crystal & space group & case & method & remark & result \\
\hline
β-Al0.5In0.25Ga1.25O3/β-Ga1.25Al0.75O3 interface (substrate: β-Al0.25In0.25Ga1.5O3(−201)) & - & - & an ML model of a dielectric-dependent hybrid + SOC & this method failed a lab check & valence band discontinuity ΔEv (positive if higher in β-Al0.5In0.25Ga1.25O3) 0.21 eV \\
amorphous Ge0.9In0.1O1.42N0.35 on 4H-SiC & - & - & ML-r²SCAN with hybrid band edges & a learned potential made the glass; this method failed a lab check & electron barrier height -0.68 eV \\
InP & F-43m, cubic & indium-on-phosphorus antisite defect & ML-HSE06 & further charges may be stable & (−1/0) CTL above the VBM 1.02 eV \\
AgSbO3 & P-1, triclinic & - & ML-r2SCAN & - & ε_inf 4.55 \\
Co2Si/diamond (111) Schottky contact & - & - & ML-r2SCAN & - & interface energy per unit area 3.57 J m-2 \\
CrZr3S6 & R-3, rhombohedral & - & ML-r2SCAN & - & estimated energy gap 0.00 eV \\
KOsO3 & R-3, rhombohedral & - & ML-HSE06 & - & ε_inf 4.96 \\
In0.5625Al0.1875Ga0.25As/AlSb0.4375As0.5625 interface (substrate: AlSb(001)) & - & - & ML-HSE06 + SOC & this method failed a lab check & conduction band discontinuity ΔEc (positive if higher in AlAs0.5625Sb0.4375) 0.76 eV \\
Sr5Sc3CuSb4P2 & P1 & - & ML-r2SCAN & - & compression modulus 45.6 GPa \\
Sr2CuAuAs2 & P-6m2 & - & ML-r2SCAN & without LO-TO splitting & highest optical phonon frequency at Γ 192 cm^-1 \\
Ba4Ir2W5O24 & P-3m1 & - & ML-r2SCAN & - & hole effective mass mh* 9.0 m₀ \\
BiRu3 & P63/mmc, hexagonal & - & ML-r2SCAN & - & ħω_p 4.24 eV \\